Approximate values from a learned model for possibly hypothetical materials (not first-principles results).

[ML-HSE06] H3 I1 Na2 O6 [R3], point defect V(O)⁰, oxygen chemical potential at its upper limit: defect formation energy = 1.25 eV
[ML-r2SCAN] Be1 C2 In4 S1 [P6̄m2]: incompressibility = 79 GPa
[ML-r2SCAN+rVV10 with HSE06 band edges] Ir(110)/1L α-In₂Se₃ (tetrahedral In down) contact (remark: this method failed a lab check): barrier height ΦBn = 0.11 eV
[an ML model of the study of adsorption in HSE06+D4 (starting from r2SCAN's structures)] Mn1 Rh3 Sb4 [P2₁/m], (0 0 1) face: E_ads of OH (HSE06+D4) = 0.06 eV
[ML-r2SCAN] Co5 Mn1 [P6̄2m]: plasma frequency = 5.83 eV
[ML-r2SCAN] amorphous SiTiLaOxNy (Si:Ti:La = 70:20:10, O:N = 77:23) (remark: a learned potential made the glass): formation energy per atom = -2.55 eV atom⁻¹
[ML-r2SCAN] amorphous Si62Al17Zr13B8 oxynitride with 16% N (remark: a learned potential made the glass): ε(0) = 6.45
[ML-r2SCAN+rVV10] bilayer Cr₂Te₅ (space group 15) (remark: this method failed a lab check): W_sep = 0.463 J/m²
[ML-r2SCAN+rVV10 with HSE06 band edges] R-3m NaScO2(0001) on F-43m GaP(111)B: valence band discontinuity ΔEv (positive if higher in NaScO₂) = -2.33 eV
[ML-r2SCAN] MgTi3O4N2 [P1]: effective mass (holes) = 2.34 m0
[ML-r2SCAN+rVV10] magnetoplumbite-type strontium hexaluminate: incompressibility = 211 GPa
[ML-HSE06] calcium ferrite-type strontium indate, point defect F(O) (remark: further charges may be stable): E(+/0) - E_VBM = 3.49 eV
[ML-r2SCAN] B₅Fe₆₆P₁₅Si₁₄ glass (remark: a learned potential made the glass): formation energy per atom = -0.12 eV atom⁻¹
[an ML model of the study of a defect (r2SCAN+rVV10, against HSE06's band edges)] O9 Sb2 Sr1 Ta2 [R32], point defect Cuᵢ (remark: further charges may be stable): defect formation enthalpy at mid-gap EF under the growth conditions most favourable to the defect = 0.85 eV
[ML-r2SCAN] Ru3 Sc4 Sn1 [R3̄m]: modulus of rigidity = 53 GPa
[ML-r2SCAN+rVV10] amorphous Ge₅Se₆₃Sn₃₂ (remark: a learned potential made the glass): Young's modulus (Y) = 23.4 GPa
[ML-r2SCAN+rVV10] As1 C1 Zn1 [C2]: isotopically pure average lattice thermal conductivity at 300 K (r2SCAN, BTE) = 8.8 W/mK
[ML-r2SCAN+rVV10] Ba₃SnO(100) (Pm3̄m) on top of CdP₂(100) (Pna2₁) (remark: this method failed a lab check): ideal work of separation = 1.17 J/m²
[ML-r2SCAN] Au4 Nb1 P16 [C2/c], (1 1 0) face: E_vac − EF = 5.04 eV
[ML-HSE06] Au4 H1 La4 O12 [P1]: estimated energy gap = 1.99 eV
[ML-r2SCAN+rVV10] F20 O6 Rh2 Tl9 V3 [P321]: estimated energy gap = 2.01 eV
[ML-r2SCAN] Na2Sr2UO2S4 [P-1], neutral S vacancy, S-rich: defect formation energy = 2.26 eV
[ML-r2SCAN] HfZr4N6 [C2/m]: formation enthalpy = -1.85 eV atom⁻¹
[ML-r2SCAN] BaTa₂O₆ (barium metatantalate) [P2₁/c]: ε(0) = 36.7